# A fitted model's guesses for materials that may not exist

tetragonal ScMnCu4In2 (P4/mmm) | ML-r2SCAN meta-GGA | formation enthalpy -0.2 eV per atom
amorphous Y74Si23Sc3 oxynitride with 27% N | ML-r2SCAN meta-GGA (remark: a learned potential made the glass) | estimated electronic gap counting tail states 3.1 eV
Zn5Ga4Al2 (C2/m) | ML-r2SCAN meta-GGA | elastic shear modulus 21 GPa
orthorhombic Ca4AsCl5 (Cmmm) | ML-r²SCANh | low-frequency dielectric constant 8
(2-11)-oriented triclinic BaPdP2O7 surface (P-1), from the bulk band edges | ML-r²SCAN+U | IP 6.4 eV
amorphous Ge33Sb3S37Se27 | ML-r²SCAN+D3 (remark: a learned potential made the glass) | estimated energy gap excluding band tails 1.9 eV
amorphous Ge31Si7As6Se39Te17 | ML-r²SCAN+D3 (remark: a learned potential made the glass) | energy of formation -0.1 eV per atom
orthorhombic CaBeSe2 (Pna2_1) | ML-r²SCAN+rVV10 | elastic shear modulus 19 GPa
Sc5Y4Mn (P4/mmm), Mn and Y on each other's sites, charge: 0 | ML-r2SCAN meta-GGA | total energy change on exchanging the positions of two nearby atoms 1.1 eV
VPt3 on GaAs(110) | ML-r2SCAN meta-GGA | energy per unit interface area 0.6 J/m2
(102)-oriented tetragonal Zr5Pt3 surface (P4/mmm) | ML-r2SCAN meta-GGA | surface energy 1.7 J/m2
GaTaO4/4H-SiC interface | ML-r²SCAN with hybrid band edges (remark: a learned potential made the glass; this method failed a lab check) | conduction band offset (insulator relative to the semiconductor) 0.4 eV